These calculated values have been blurred a little, so none is exact.

The approximate r2SCAN prediction for the (+2/+1) thermodynamic transition level above the valence band edge of the carbon-carbon pair (C$_{\mathrm{O}}$–C$_{\mathrm{Si}}$) in alpha-quartz SiO$_2$ is 0.49 eV.
The approximate PBE0 prediction for the acceptor ionization energy (0/−1) of the beryllium-vacancy pair (Be$_{\mathrm{B}}$–V$_{\mathrm{B}}$) in hexagonal BN (remark: Be_B–v_B(0) can rearrange into a lower defect; Be_B–v_B(0) has rearranged away from the named sites; Be_B–v_B can rearrange into a lower defect) is 1.53 eV.
Question: For the carbon-vacancy pair (C$_{\mathrm{O}}$–V$_{\mathrm{O}}$) in HfO$_2$ (Pca2$_1$), what is the (−2/−4) thermodynamic transition level above the valence band edge in approximate r2SCAN? Answer: about 4.58 eV.
Approximate r2SCAN | Mg on Sc's site next to a vacancy of Sc in cubic Sc2O3 (Ia-3) (remark: Mg_Sc–v_Sc(-4) may not be converged) | (−1/−4) thermodynamic transition level above the valence band edge | 1.33 eV
The predicted acceptor ionization energy (0/−1) for an oxygen-site vacancy in zircon-type ZrSiO$_4$, using approximate PBE0, is 5.80 eV.
